Surrogate-model predictions

| Compound | Method | Remark | Work of separation [J/m²] |
|---|---|---|---|
| I41md NbP(001) on P63/mmc MoSe2(0001) | estimated r²SCAN+rVV10 | this method failed a lab check: work of separation | 1.63 |
| TbTe(100) deposited on fcc Co(100) | estimated r²SCAN+rVV10 | - | 2.13 |